The numbers that follow are not calculations or measurements: all are machine-learned estimates of what the specified method would give. Some random noise has been added.

ML-r2SCAN puts the best-site segregation energy (interface minus semiconductor interior) for the NiB/Si(110) heterointerface hosting a single carbon atom replacing Si (remark: an idealized interface) at -0.3 eV.
The ML-r²SCAN+rVV10 value of the relaxed interfacial work of separation for the Ru(0001)-on-B-ended VB₂(0001) (aluminium diboride type) interface carrying carbon at an areal density of 5.6 nm^-2 (remark: this method has passed no lab check, and failed one on pairs that react) is 3.52 J m⁻².
When the lithium interstitial bound to the vacancy-centred AsV cluster in diamond cubic Si (Fd-3m) is treated with ML-HSE06, the interstitial binding energy (relative to the existing neutral cluster and a distant neutral interstitial, positive if bound) is 2.2 eV.
Question: For F on Ge's site next to Si on Ge's site in diamond-cubic Ge (Fd-3m), what is the association energy for neutral pair from neutral constituents (positive if bound) in ML-HSE06? Answer: 0.9 eV.
The ML-r2SCAN functional places the segregation energy for the iron interstitial at the boundary between Si₃Ge(001) and a film of amorphous Ta₀.₈B₀.₂O₂.₃ (remark: an idealized interface; a learned potential made the glass) at about 0.2 eV.
Our ML-r2SCAN estimate of the best-site segregation energy for the lithium interstitial at the boundary between Si(100) and a film of ZrCr₂ (remark: an idealized interface) is about -1.1 eV.
What does ML-r2SCAN give for the energy of segregation (dopant at the optimal interface site minus dopant in the semiconductor) of substitutional nitrogen placed at the HfGe₂-on-Si(110) interface (remark: an idealized interface)? -2.98 eV.
In the case of a F–Cd defect pair (F_As–Cd_B) in cubic BAs (#216), the binding energy E_b for neutral defects (energy cost of separating the pair) from ML-HSE06 is 2.7 eV.
For Ru on Si's site next to interstitial Ru in diamond cubic Si (Fd-3m), the binding energy Eb for neutral defects (positive means attraction) expected from ML-HSE06 is about 2.1 eV.
At the ML-HSE06 level, the E$_b$ for neutral defects (positive means attraction) for the Ni-Na pair (Ni$_\text{Hf}$–Na$_\text{i}$) in ferroelectric orthorhombic HfO$_2$ is about 6.35 eV.
What does ML-HSE06 give for the binding energy of the complex for neutral pair from neutral constituents (positive = bound) of the C_N-Zn_N associate in sinoite (Si2N2O)? 1.7 eV.
The predicted work of adhesion (energy per area to part the interface into relaxed surfaces, leaving the impurity where the energy is lower) for ReB₂(101̄0) (rhenium diboride type) coated with Au(001), with nitrogen impurities at 9.3e14 cm⁻² at the boundary (remark: not checked against measurements), using ML-r2SCAN, is 0.47 J m⁻².
